Surrogate-model predictions

With estimated r2SCAN+rVV10, we obtain for BaCu<sub>2</sub>O<sub>2</sub>(001) deposited on barium molybdate (001) a work of separation of 0.95 J/m².
With estimated r2SCAN+rVV10, we obtain for nickel monosilicide (111) with a silver(111) overlayer (remark: this method has passed no lab check, and failed one on pairs that react) a work of separation of 2.16 J/m².
With estimated r2SCAN+rVV10, we obtain for BaNbO<sub>3</sub>(110) deposited on Ti<sub>3</sub>Se<sub>4</sub>(10-10) a work of separation of 1.43 J/m².
Calculations on barium magnesium niobate (0001) deposited on MgAl<sub>2</sub>C<sub>2</sub>(0001) with estimated r2SCAN+rVV10 yield a work of separation of 1.56 J/m².